Surrogate-model predictions for possibly hypothetical materials.

Q: What does ML-HSEsol give for LiSmSe2 (P42/m)?
A: The static permittivity is 15.4.

Task: estimate the ML-r2SCAN+rVV10 result for tantalum-silicon-arsenic-tellurium glass (11 at.% Ta, 22 at.% Si, 23 at.% As and 44 at.% Te) (remark: a learned potential made the glass).
Answer: density 5.19 g/cm³

Q: What does an ML model of a learned potential give for germanium-selenium glass (45 at.% Ge and 55 at.% Se)?
A: The density is 4.56 g/cm³.

Task: estimate the ML-r2SCAN+rVV10 result for La-Zr-Al-O glass (cation ratio La:Zr:Al = 42:32:26) (remark: a learned potential made the glass).
Answer: Young's modulus 104 GPa

Q: What does ML-r2SCAN+rVV10 give for Na5InTe3(101) surface (Pnma)?
A: The ionization potential is 3.75 eV.

Q: What does ML-r2SCAN with HSE06 band edges give for Ir on Ba's site in Ba4IrO6(O2) (P21/m) (remark: further charges may be stable)?
A: The transition level above valence band (+1/0) is 0.98 eV.

Task: estimate the ML-r2SCAN+rVV10 with HSE06 band edges result for R-3m Bi2Te3(0001) on Cmce Ba2PdF6(111).
Answer: valence offset (film less substrate) 1.31 eV

Task: estimate the ML-DFT-r2SCAN result for Na2GaC9 (Amm2).
Answer: resistivity at 300 K 8.7 μΩ cm

Task: estimate the ML-r2SCAN+rVV10 result for K2TeBr6 (I4/m).
Answer: bulk modulus 15.4 GPa

Q: What does ML-DFT-PBEsol give for MnGaSi (P4/nmm)?
A: The resistivity at 300 K is 58 μΩ cm.

Q: What does ML-r2SCAN+rVV10 give for a film of rhombohedral LaAlO3 (0001) on Ag2BaSnS4 (001) (remark: this method failed a lab check)?
A: The work of separation is 0.73 J/m².

Task: estimate the ML-DFT-r2SCAN result for the (110) surface of Na4UO5 (I4/m) (from the bulk band edges).
Answer: ionization potential 4.58 eV

Q: What does ML-DFT-r2SCAN give for Na4Nb2S11 (C2)?
A: The mean electron mass is 2.75 electron masses.

Q: What does ML-r2SCAN+rVV10 give for Fm-3m CaF2(111) on I-42d CdSnP2(110) (remark: this method failed a lab check)?
A: The work of separation is 0.45 J/m².

Q: What does ML-DFT-HSE06 give for La4VO8 (Cmmm)?
A: The electronic permittivity is 4.17.

Q: What does ML-DFT-r2SCAN give for a neutral Se vacancy in FeRh2Se4 (C2/m) (Se-rich)?
A: The defect formation energy is 2.14 eV.

Q: What does ML-r2SCAN+rVV10 with HSE06 band edges give for the SiB3 (110)/SiB3 (010) heterointerface?
A: The valence offset (film less substrate) is 0.01 eV.

Q: What does ML-DFT-r2SCAN give for Ba12Cu35Hg3 (C2)?
A: The resistivity at 300 K is 67 μΩ cm.

Task: estimate the ML-DFT-r2SCAN result for Pt2PbIn2S5(20-1) surface (C2).
Answer: surface energy 0.49 J/m²

Task: estimate the ML-r2SCAN with HSE06's shift result for titanium-silicon-tellurium-selenium glass (33 at.% Ti, 29 at.% Si, 28 at.% Te and 10 at.% Se) (remark: a learned potential made the glass; this method failed a lab check).
Answer: predicted Tauc gap 1.64 eV

Task: estimate the ML model of the study of a defect (r2SCAN, against HSE06's band edges) result for a H interstitial (H_i) in RbP2 (P43212) (remark: further charges may be stable).
Answer: defect's formation energy in mid-gap, under the growth that favours it 1.52 eV

Task: estimate the ML-r2SCAN+rVV10 with HSE06 band edges result for Au (111) on top of ScAlCO (01-12) (remark: this method failed a lab check).
Answer: electron barrier 0.89 eV

Q: What does ML-r2SCAN+rVV10 with HSE06 band edges give for single-layer phosphorene in contact with Hf (0001) (remark: this method failed a lab check)?
A: The electron barrier is 0.79 eV.

Q: What does ML-HSE06+D3 give for Ni2SeS (I-42d)?
A: The predicted band gap is 0.04 eV.

Q: What does ML-DFT-r2SCAN give for Ca4Zr4SnGe7O28 (P1) (remark: without LO-TO splitting)?
A: The top optical phonon is 867 cm⁻¹.

Task: estimate the ML-r2SCAN+D3 result for amorphous Sn49As10Te36Se5 (remark: a learned potential made the glass).
Answer: formation energy -0.08 eV/atom

Q: What does ML-r2SCAN+rVV10 give for Fm-3m CaS(100) on Pm-3m TmIn3(100) (remark: this method failed a lab check)?
A: The work of separation is 0.92 J/m².

Task: estimate the ML-HSE06 with spin–orbit coupling result for the interface of In0.5625Al0.4375As0.4375Sb0.5625 with AlSb0.5625P0.4375 grown on InAs(001) (remark: this method failed a lab check).
Answer: hole barrier from the first layer into the second 0.23 eV

Q: What does ML-r2SCAN+rVV10 give for Cd2Zn5FeSnS9(221) surface (Cm)?
A: The surface energy is 0.59 J/m².

Task: estimate the ML-r2SCAN+rVV10 result for tin-germanium-antimony-tellurium glass (8 at.% Sn, 45 at.% Ge, 7 at.% Sb and 40 at.% Te) (remark: a learned potential made the glass).
Answer: Young's modulus 34.7 GPa

Task: estimate the ML-DFT-r2SCAN result for Ta-doped SiO2 glass (7 cation % Ta) (remark: a learned potential made the glass).
Answer: static dielectric constant 4.20

Q: What does ML-r2SCAN+rVV10 give for germanium-antimony-tellurium glass (47 at.% Ge, 24 at.% Sb and 29 at.% Te) (remark: a learned potential made the glass)?
A: The density is 5.64 g/cm³.